- CdBr2O6 (2L): ML-r2SCAN+rVV10 (remark: this method failed a lab check) work of separation 0.56 J/m²
- BiBr3 (2L): ML-r2SCAN+rVV10 (remark: this method failed a lab check) work of separation 0.18 J/m²